## Ga3 Pd1 Sb2 Y3 (P-62m)
ML-DFT-r2SCAN results
interband ε2 (0.75 eV): 27.4

## As3 Sc1 Y2 (I4/mmm)
ML-DFT-r2SCAN results
interband ε2 (0.75 eV): 2.40

## Pd9 V2 Zn1 (P4/mmm)
ML-DFT-r2SCAN results
interband ε2 (0.75 eV): 55

## Sc2MgGa (P21/m)
ML-DFT-r2SCAN results
interband ε2 (0.75 eV): 36.6

## Al6 Re1 Sr3 Zn2 (Pmn2_1)
ML-DFT-r2SCAN results
interband ε2 (0.75 eV): 34.9

## C1 In1 V1 Zr1 (P-6m2)
ML-DFT-r2SCAN results
interband ε2 (0.75 eV): 37.4

## As3 Pd1 Si2 Y3 (P-62m)
ML-DFT-r2SCAN results
interband ε2 (0.75 eV): 23.0

## Cr3 Fe3 Pt6 Y22 (C2/m)
ML-DFT-r2SCAN results
interband ε2 (0.75 eV): 39.8